a-Sn0.79Al0.11B0.1Ox was studied in ML-r²SCAN (remark: a learned potential made the glass), where its static dielectric constant equals 13.4.

amorphous Zn54Ga28Bi18 oxide was studied in ML-r²SCAN (remark: a learned potential made the glass), where its static dielectric constant equals 15.2.

a-Ta0.58Pb0.3Nb0.12O2.05 was studied in ML-r²SCAN (remark: a learned potential made the glass), where its static dielectric constant equals 20.9.

Within ML-r²SCAN, a-Se0.54Ge0.38Te0.08 (remark: a learned potential made the glass) is found to have a static dielectric constant of 13.2.

Within ML-r²SCAN, a-Zr0.51Si0.42Sn0.07Ox (remark: a learned potential made the glass) is found to have a static dielectric constant of 12.0.

a-H0.63Fe0.37 (ρ = 2.042 g/cm³) was studied in ML-r²SCAN (remark: a learned potential made the glass), where its static dielectric constant equals 11.8.

a-Y0.53Si0.47O1.73 was studied in ML-r²SCAN (remark: a learned potential made the glass), where its static dielectric constant equals 11.3.

a-B0.4Si0.37Zn0.12Al0.11O1.63 was studied in ML-r²SCAN (remark: a learned potential made the glass), where its static dielectric constant equals 4.70.